Estimates, from a fitted model

Table. ML-estimated elastic constant C44 [GPa].
rubidium strontium fluoride 16.3
Sb4.2P2.8Pd20 42.7